Properties predicted by machine learning for real and hypothetical materials:

| Compound | Space group | Case | Theory | Remark | (-/0) level relative to the valence band maximum [eV] |
|---|---|---|---|---|---|
| trigonal Mg$_{2}$BaSb$_{2}$ | P$\bar{3}$m1 | fluorine replacing antimony | ML-HSE06 | further charges may be stable | 1.45 |
| cubic lead telluride (PbTe) | Fm$\bar{3}$m | nitrogen replacing tellurium | ML-r²SCAN+rVV10 with HSE06 band edges | further charges may be stable | 0.00 |
| Al4SnS7 | Pmn21 | N on S's site | ML-r²SCAN with HSE06 band edges | further charges may be stable | 0.93 |
| orthorhombic SnZn$_{2}$SiF$_{4}$ | Pmn2$_{1}$ | lithium replacing zinc | ML-DD-RSH-CAM | further charges may be stable | 0.90 |
| ScSbTe3 | Pnma | Fe on Sc's site | ML-r²SCAN+rVV10 with HSE06 band edges | further charges may be stable | 0.42 |
| Sr3P6O6N8 | P-3 | C on N's site | ML-r²SCAN with HSE06 band edges | further charges may be stable | 1.48 |
| ZnBeGe2N4 | I-4 | Li on Zn's site | ML-r²SCAN with HSE06 band edges | further charges may be stable | 0.57 |
| triclinic MoNb$_{2}$O$_{8}$ | P1 | iron replacing niobium | ML-r²SCAN with HSE06 band edges | further charges may be stable | 1.44 |
| Sb2Se3 | C2/m | Ga on Sb's site | ML-HSE06 | further charges may be stable | 0.70 |
| monoclinic BO$_{2}$ | P2$_{1}$/c | carbon replacing oxygen | ML-HSE06 | further charges may be stable | 4.38 |
| tetragonal cadmium tin phosphide (CdSnP$_{2}$) | I$\bar{4}$2d | lithium replacing cadmium | ML-DD-RSH-CAM | further charges may be stable | 0.00 |
| AlPO4 | P3121 | C on O's site | ML-HSE06 | further charges may be stable | 5.06 |
| triclinic La$_{36}$Mo$_{5}$O$_{72}$S | P$\bar{1}$ | nitrogen replacing oxygen | ML-r²SCAN with HSE06 band edges | further charges may be stable | 1.52 |
| rhombohedral rubidium hydroxide (RbOH) | R3 | tantalum replacing rubidium | ML-HSE06 | further charges may be stable | 4.88 |
| MgCdSeS | Pna21 | S on Mg's site | ML-r²SCAN with HSE06 band edges | further charges may be stable | 1.87 |
| monoclinic indium disilicate (In$_{2}$Si$_{2}$O$_{7}$) | C2/m | magnesium replacing indium | ML-r²SCAN with HSE06 band edges | further charges may be stable | 1.64 |
| tetragonal Cd$_{2}$GeSiP$_{4}$ | I$\bar{4}$ | iron replacing germanium | ML-HSE06 | further charges may be stable | 0.29 |
| tetragonal ordered AlSb$_{0.5}$As$_{0.5}$ | I$\bar{4}$2d | copper replacing antimony | ML-HSE06 | further charges may be stable | 0.46 |
| orthorhombic BeSiAsP | I2$_{1}$2$_{1}$2$_{1}$ | aluminum replacing beryllium | ML-r²SCAN with HSE06 band edges | further charges may be stable | 1.88 |
| Lu2Si2O7 | C2/m | N on O's site | ML-r²SCAN with HSE06 band edges | further charges may be stable | 2.87 |
| tetragonal Be$_{2}$SrN$_{2}$ | I4/mcm | lithium replacing strontium | ML-DD-RSH-CAM | further charges may be stable | 0.93 |
| monoclinic Cd$_{2}$InBi$_{3}$Se$_{8}$ | C2/m | vanadium replacing bismuth | ML-HSE06 | further charges may be stable | 0.68 |
| monoclinic Ga$_{6}$Sr$_{5}$O$_{14}$ | P2$_{1}$/c | magnesium replacing gallium | ML-r²SCAN with HSE06 band edges | further charges may be stable | 1.36 |
| monoclinic InAgTeS | Cc | nitrogen replacing sulfur | ML-r²SCAN+rVV10 with HSE06 band edges | further charges may be stable | 0.16 |
| orthorhombic GaGd$_{4}$SbS$_{9}$ | Aea2 | vacancy on the gadolinium sublattice | ML-HSE06 | further charges may be stable | 0.85 |
| Li2O2 | P63/mmc | F on O's site | ML-r²SCAN with HSE06 band edges | further charges may be stable | 1.66 |
| monoclinic CsS$_{2}$O$_{3}$ | Cc | hydrogen interstitial | ML-DD-RSH-CAM | further charges may be stable | 4.25 |
| orthorhombic aluminum fluoride (AlF$_{3}$) | Pnma | aluminum self-interstitial | ML-r²SCAN with HSE06 band edges | further charges may be stable | 8.75 |
| cubic SnAuSc | F$\bar{4}$3m | hydrogen interstitial | ML-r²SCAN with HSE06 band edges | further charges may be stable | 0.08 |
| orthorhombic AlRb$_{2}$KSi$_{6}$O$_{15}$ | Imma | vacancy on the potassium sublattice | ML-r²SCAN with HSE06 band edges | further charges may be stable | 1.74 |
| rhombohedral potassium zirconium phosphate (KZr$_{2}$(PO$_{4}$)$_{3}$) | R$\bar{3}$c | vacancy on the oxygen sublattice | ML-r²SCAN with HSE06 band edges | further charges may be stable | 5.66 |
| tetragonal Cu$_{2}$La$_{2}$O$_{2}$TeS | P4mm | europium replacing lanthanum | ML-r²SCAN with HSE06 band edges | further charges may be stable | 0.67 |